According to ML-r²SCAN, monoclinic Li$_2$Mg$_3$F$_8$ (C2/m, monoclinic) has a hole mass of 10.2 m_e. According to ML-HSE06, on the structure from r²SCAN+U, monoclinic Ni$_2$CoNb$_2$O$_8$ (C2/c, monoclinic) has an electronic permittivity of 4.86. At the ML-r²SCAN with HSE06 band edges level, Pd2Ga on AlAs(001) (remark: this method failed a lab check) shows an electron barrier of 0.98 eV. According to ML-r²SCAN, Y2MgNiO6 (P21/c) has a mean electron effective mass of 2.9 m_e. At the ML-r²SCAN+rVV10 with HSE06 band edges level, a TaMoN (001) (P4/nmm)/SrSnO$_3$ (001) (Pnma) stack (remark: this method failed a lab check) shows an electron barrier of -0.03 eV. According to ML-r²SCAN+rVV10, the (1 0 1) surface of tetragonal SrBe$_2$As$_2$ (I4/mmm, tetragonal) (from the bulk band edges) has an ionization energy of 4.45 eV. At the ML-r²SCAN+rVV10 with HSE06 band edges level, the Re (0001)/BeO (11−20) (wurtzite type) interface shows an electron barrier of 5.18 eV. At the ML-r²SCAN level, tetragonal Rh$_4$Ca$_5$Zr (P4/mmm, tetragonal) shows a formation energy of -0.34 eV/atom. According to ML-r²SCAN, the (1 1 1) surface of cubic YAs (yttrium monoarsenide) (Fm-3m, cubic) (from the bulk band edges) has an ionization energy of 2.22 eV. According to ML-r²SCAN+rVV10 with HSE06 band edges, C2/m Ni3Sn4(20-1) on Pna21 BiInO3(100), fit 2 (remark: this method failed a lab check) has an electron barrier of 1.55 eV. According to ML-r²SCAN with HSE06's shift, amorphous 39SiO$_2$–32WO$_3$–23ZnO–6TiO$_2$ (mol%) (remark: a learned potential made the glass; this method failed a lab check) has an estimated Tauc gap of 4.43 eV. At the ML-DD-r²SCANH with spin-orbit coupling level, Rb2Ga2Sb2O7 (P-3) shows an estimated band gap of 5.96 eV. At the ML-r²SCAN+rVV10 level, Rb4Hf11Te24 (P-31m) shows a formation energy of -1.05 eV/atom. According to ML-r²SCAN+rVV10 with HSE06 band edges, the Rh (110)/1L Sb$_2$Te$_3$ junction (remark: this method failed a lab check) has an electron barrier of -0.08 eV. At the ML-r²SCAN+U level, cubic Ca$_3$Fe$_2$Sn$_3$O$_{12}$ (Ia-3d, cubic) (remark: without LO-TO splitting) shows a highest zone-center phonon frequency of 744 cm-1. According to ML-r²SCAN+rVV10, the (1 0 1) surface of tetragonal Rb$_2$BTe$_5$ (I4/mcm, tetragonal) (from the bulk band edges) has an ionization energy of 4.20 eV. At the ML-r²SCAN level, orthorhombic Sr$_8$Ta$_{16}$Zn$_3$In$_6$ (Pmmm, orthorhombic) shows a plasma frequency of 2.44 eV. At the ML-r²SCAN level, a neutral S-site vacancy (VS) in monoclinic SrGdAgS$_3$ (C2/m, monoclinic) (S-rich growth conditions) shows a formation energy of 2.72 eV. At the ML-r²SCAN level, an amorphous SiO$_2$/HfO$_2$ gate stack with 75% Sn–25% P oxide dipole layer (remark: a learned potential made the glass; this method failed a lab check; the HfO2 is largely crystalline) shows a threshold shift of -0.159 V. At the ML-r²SCAN with HSE06 band edges level, an Au$_2$Ga/AlGaN$_2$ (10-10) Schottky contact (remark: this method failed a lab check) shows an electron barrier of 1.83 eV. At the ML-r²SCAN+U level, Ni2PBO6 (Pnma) shows an estimated band gap of 3.87 eV. According to ML-r²SCAN+rVV10, the (0 1 0) surface of orthorhombic SrSc (Cmcm, orthorhombic) has a surface energy of 0.48 J/m2. According to ML-r²SCAN+rVV10, monoclinic BaIn$_6$Te$_{10}$ (C2, monoclinic) has a mean electron effective mass of 0.43 m_e. According to ML-r²SCAN+rVV10 with HSE06 band edges, the CoSi$_2$ (111)/1L BiOBr junction (remark: this method failed a lab check) has an electron barrier of 0.07 eV. According to ML-r²SCAN, orthorhombic Tl$_2$MoBr$_2$F$_4$ (Amm2, orthorhombic) has a formation energy of -1.92 eV/atom. At the ML-r²SCAN level, triclinic CsAl$_3$CoCuSn$_2$Po$_2$ (P-1, triclinic) shows a shear modulus of 16.5 GPa. According to an ML model of the study of adsorption in HSE06+D4 (starting from r²SCAN's structures), the (3 3 1) surface of cubic Pd$_{15}$In$_{16}$ (Fm-3m, cubic) has an adsorption energy of H by HSE06+D4 of -0.29 eV. At the ML-r²SCAN level, a single hafnium impurity atom in cubic Pt (platinum) (Pm-3n, cubic) shows a heat of solution from its element of -4.53 eV. According to ML-r²SCAN, the (1 0 0) surface of orthorhombic LiMg$_3$AlTe$_5$ (C222, orthorhombic) has an ionization energy of 5.93 eV. According to ML-r²SCAN+rVV10, rhombohedral RbNdS$_2$ (R-3m, rhombohedral) has a hole mass of 1.04 m_e. At the ML model of a dielectric-dependent hybrid + spin-orbit coupling level, the LaScO$_3$/AgNb$_x$Sb$_{1-x}$O$_3$ (x = 0.25) heterojunction on K$_{0.5}$Na$_{0.5}$NbO$_3$(001) (remark: this method failed a lab check) shows an electron barrier from the first layer into the second of -3.69 eV. At the ML-r²SCAN+rVV10 level, a-Hf$_{37}$In$_{12}$Se$_{51}$ (remark: a learned potential made the glass) shows a Young's modulus of 58 GPa.